According to ML-r2SCAN, intermetallic BaPtAl (R-3m, #166) has an incompressibility of 32 GPa.